Within ML-r2SCAN meta-GGA, GaMoO4 in I41/a is found to have a refractive index of 2.45. Ge3ReO7 in C2221 was studied in ML-HSE06 hybrid DFT, where its refractive index equals 2.19. Within ML-HSE06 hybrid DFT, FrYS2 in Cm is found to have a refractive index of 2.13. RbRaZr2F11 in C2/m was studied in ML-HSE06 hybrid DFT, where its refractive index equals 1.495.